Estimates only: a machine-learned model predicted what each named method would give, and no value below is a calculation or measurement. Some random noise has been added.

Next is CoAl(110) bonded to MgO(001) (rock salt structure) with Mg impurities at 3.8e14 cm⁻² in between (remark: not checked against measurements), where surrogate r2SCAN puts the relaxed separation work (lower of the values for leaving the impurity on the film or on the substrate) at 0.31 J/m².
For a system consisting of the Na(110)-on-TaN-ended TaN(0001) (ε-TaN structure) interface carrying an amount of B equivalent to 1 ML (remark: this method has passed no lab check, and failed one on pairs that react), the surrogate r2SCAN+rVV10 relaxed work of adhesion is about 1.4 J/m2.
Estimated film-substrate work of separation (including relaxation, with the impurity remaining on the surface where it is more stable) for the interface between TiN(001) and WC-ended ζ-Fe2N-type W2C(110) containing 7.5e14 atoms/cm² of O (remark: not checked against measurements) (surrogate r2SCAN): 0.77 J/m².
In surrogate r2SCAN+rVV10, the relaxed film-substrate work of separation associated with Cr(110) deposited over 3.3e14 atoms/cm² of Cl on TiSi-ended Ti5Si3(10-11) (Mn5Si3 structure) (remark: this method has passed no lab check, and failed one on pairs that react) is about 2.12 J/m².
For Cu(111) deposited over 1.2e15 atoms/cm² of F on Pd2Si(10-11) (Fe2P structure) (remark: not checked against measurements), the interfacial work of separation expected from surrogate r2SCAN is 0.3 J/m2.
